Machine-learning estimates, not calculations

P63/mmc Hf(0001) on P-3m1 Ag2F(10-10) | ML-r²SCAN+rVV10 | W<sub>sep</sub> 4.17 J/m^2
Ba(110) on TiO2(101) (rutile structure) | ML-r²SCAN+rVV10 (remark: this method failed a lab check: a work of adhesion's change between two substrates) | W<sub>sep</sub> 1.66 J/m^2
cubic Li(100) deposited on orthorhombic RuAl<sub>2</sub>(001) | ML-r²SCAN+rVV10 (remark: this method failed a lab check: work of separation) | W<sub>sep</sub> 1.72 J/m^2
hexagonal CdS(0001)A deposited on trigonal CaZn<sub>2</sub>P<sub>2</sub>(0001) | ML-r²SCAN+rVV10 | W<sub>sep</sub> 0.75 J/m^2
cubic V<sub>3</sub>Sb(110) deposited on tetragonal Sr<sub>4</sub>As<sub>2</sub>O(001) | ML-r²SCAN+rVV10 (remark: this method failed a lab check: work of separation) | W<sub>sep</sub> 1.79 J/m^2
Pm-3m YPt3(100) on I4/mmm WSi2(101) | ML-r²SCAN+rVV10 | W<sub>sep</sub> 4.45 J/m^2
cubic TmN(100) deposited on rhombohedral Ba<sub>2</sub>PCl(10-14) | ML-r²SCAN+rVV10 | W<sub>sep</sub> 0.68 J/m^2
SnO<sub>2</sub>(110) with a La(111) overlayer | ML-r²SCAN+rVV10 (remark: this method failed a lab check: a work of adhesion's change between two substrates) | W<sub>sep</sub> 3.16 J/m^2
cubic Co<sub>2</sub>MnGa(110) deposited on cubic Si(110) | ML-r²SCAN+rVV10 (remark: this method failed a lab check: work of separation) | W<sub>sep</sub> 3.56 J/m^2
tetragonal FePd(001) deposited on tetragonal In(110) | ML-r²SCAN+rVV10 | W<sub>sep</sub> 2.7 J/m^2
tetragonal TiAl(110) deposited on tetragonal ZnSb<sub>2</sub>O<sub>6</sub>(100) | ML-r²SCAN+rVV10 (remark: this method failed a lab check: work of separation) | W<sub>sep</sub> 3.79 J/m^2
Pd<sub>2</sub>Si(0001) with a Pd(111) overlayer | ML-r²SCAN+rVV10 (remark: this method has passed no lab check, and failed one on pairs that react) | W<sub>sep</sub> 3.34 J/m^2
tetragonal NbRu(110) deposited on monoclinic Ni<sub>5</sub>Ge<sub>3</sub>(100) | ML-r²SCAN+rVV10 | W<sub>sep</sub> 4.25 J/m^2
P63/mmc Pt2Si3(0001) on P6/mmm SrPd5(10-10) | ML-r²SCAN+rVV10 | W<sub>sep</sub> 3.99 J/m^2
cubic SrMg(111) deposited on hexagonal MoN(11-20) | ML-r²SCAN+rVV10 | W<sub>sep</sub> 2.6 J/m^2
monoclinic TiO(001) deposited on trigonal CaMg<sub>2</sub>Bi<sub>2</sub>(0001) | ML-r²SCAN+rVV10 (remark: this method failed a lab check: work of separation) | W<sub>sep</sub> 1.2 J/m^2
Fddd TiSi2(010) on P6222 NbGe2(0001) | ML-r²SCAN+rVV10 | W<sub>sep</sub> 3.72 J/m^2
RuB<sub>2</sub>(110) with an Al(111) overlayer | ML-r²SCAN+rVV10 (remark: this method has passed no lab check, and failed one on pairs that react) | W<sub>sep</sub> 2.83 J/m^2
orthorhombic ZnSiN<sub>2</sub>(010) deposited on orthorhombic GeAsSe(001) | ML-r²SCAN+rVV10 | W<sub>sep</sub> 0.6 J/m^2
tetragonal NbGa<sub>3</sub>(101) deposited on monoclinic NbAs<sub>2</sub>(001) | ML-r²SCAN+rVV10 | W<sub>sep</sub> 2.6 J/m^2
orthorhombic ZrSi<sub>2</sub>(010) deposited on cubic LuMg(110) | ML-r²SCAN+rVV10 | W<sub>sep</sub> 3.3 J/m^2
Pm-3n Nb3Au(100) on Pbcn BiVO4(010) | ML-r²SCAN+rVV10 (remark: this method failed a lab check: work of separation) | W<sub>sep</sub> 2.91 J/m^2
rhombohedral Ni<sub>3</sub>S<sub>2</sub>(10-11) deposited on cubic BeS(110) | ML-r²SCAN+rVV10 (remark: this method failed a lab check: work of separation) | W<sub>sep</sub> 0.4 J/m^2
tetragonal Mn<sub>2</sub>Au(001) deposited on orthorhombic CuTe(001) | ML-r²SCAN+rVV10 | W<sub>sep</sub> 1.4 J/m^2